crystal  space group  system  method  remark  result
CaLaF5  C2/c  -  ML-HSE  -  estimated band-gap energy 9.3 eV
Mg2Be3SeS4  I-4m2  N-on-Se substitution, at the allowed chemical potentials that minimize its formation energy  ML-r2SCAN with HSE06 band edges  further charges may be stable  midgap formation energy 1.5 eV
Al2Zn2In8Se5S6  P63/mmc  -  ML-r²SCAN  -  hole effective mass mp* 1.0 m_e
HgZnSe2  R3  -  ML-r2SCAN+rVV10  -  shear modulus μ 19 GPa
ScTa3N6  F-43m  (211) face, from the bulk band edges  ML-HSE  -  IP 5.5 eV
MnB12H12  C2/m  -  ML-r2SCAN+rVV10  -  hole effective mass mp* 9 m_e
In7Si2  Fddd  (010) face  ML-r²SCAN  -  electron work function 4.0 eV
ScZnMoF7  P21/c  -  ML-r²SCAN  -  shear modulus μ 25 GPa
Y2InB2  P63/mmc  -  ML-r2SCAN, quasi-harmonic to first order  -  average linear CTE at 300 K (r2SCAN) 10 ppm/K
La0.68Si0.32O1.66 glass  -  -  ML-r²SCAN  a learned potential made the glass  estimated bandgap energy with band tails included 4.3 eV
ML PtSe2 supported on Al (111)  -  -  ML-r2SCAN+rVV10 with HSE06 band edges  this method failed a lab check  φBn 0.8 eV
Pm-3m LaMg(111) on P3121 GeO2(01-11), fit 2  -  -  ML-r2SCAN+rVV10  this method failed a lab check  work of separation 4.0 J/m²